ML-r2SCAN predicts that the Au-Pt-Ga-Sn compound Au2Pt3GaSn4 (space group No. 115) has a width of hyperbolic range of 0.00 eV.
ML-r2SCAN predicts that the Sr-Pd-Ag compound SrPdAg (space group No. 187) has a width of hyperbolic range of 0.00 eV.
ML-r2SCAN gives Sr2Cu3LiP4 (strontium copper lithium phosphide) (space group No. 115) a width of hyperbolic range of 0.64 eV.
ML-r2SCAN predicts that C14 Laves phase EuMg2 has a width of hyperbolic range of 0.00 eV.
ML-r2SCAN gives Ba2AgAl7 (space group P4mm) a width of hyperbolic range of 0.00 eV.
ML-r2SCAN gives LaSn4Zn (space group Cmmm) a width of hyperbolic range of 0.00 eV.
ML-r2SCAN predicts that the Ti-Pt compound Ti7Pt5 (space group No. 12) has a width of hyperbolic range of 0.00 eV.
ML-r2SCAN gives the La-Ni-Sn compound La4Ni3Sn (space group No. 25) a width of hyperbolic range of 0.00 eV.
ML-r2SCAN predicts that the Ta-Ti-V-Rh compound Ta3Ti12VRh8 (space group No. 123) has a width of hyperbolic range of 0.00 eV.
ML-r2SCAN predicts that the Mo-Co-Ir compound MoCo2Ir (space group No. 123) has a width of hyperbolic range of 0.00 eV.
ML-r²SCAN+rVV10 predicts that Ba2Sn3Bi12Sb3 (barium tin bismuth antimonide) (space group No. 139) has a width of hyperbolic range of 0.00 eV.
ML-r2SCAN predicts that the Sc-Ni-Rh compound Sc3Ni2Rh (space group No. 123) has a width of hyperbolic range of 0.00 eV.
ML-r2SCAN predicts that Sr6Mn2Cu4Ge3 (space group Amm2) has a width of hyperbolic range of 0.00 eV.
ML-r2SCAN gives the Ba-In-Pd-Pt compound Ba5In9PdPt3 (space group No. 21) a width of hyperbolic range of 0.00 eV.
ML-r2SCAN gives Sc3AuIn3Si2 (space group P-62m) a width of hyperbolic range of 0.00 eV.
ML-r2SCAN predicts that Sc4Ni2IrSi (scandium nickel iridium silicide) (space group No. 166) has a width of hyperbolic range of 0.00 eV.
ML-r²SCAN+U predicts that MgFe2O6 (magnesium iron oxide) (space group No. 136) has a width of hyperbolic range of 0.00 eV.
ML-r2SCAN predicts that Ag2Al13 (space group P-1) has a width of hyperbolic range of 0.00 eV.
ML-r2SCAN gives the Fe-Ga-Mg compound FeGa6Mg (space group No. 139) a width of hyperbolic range of 0.00 eV.
ML-r2SCAN gives the Cu-La-In compound CuLaIn (space group No. 129) a width of hyperbolic range of 0.00 eV.
ML-r2SCAN gives Ca2Ga3Si (calcium gallium silicide) (space group No. 25) a width of hyperbolic range of 0.00 eV.
ML-r2SCAN gives the Ca-Zn-Al compound Ca5Zn4Al (space group No. 123) a width of hyperbolic range of 0.00 eV.
ML-r2SCAN predicts that La2Zr5Ge (lanthanum zirconium germanide) (space group No. 55) has a width of hyperbolic range of 0.00 eV.
ML-r2SCAN gives Y2MgAu3In4 (space group P-4m2) a width of hyperbolic range of 0.00 eV.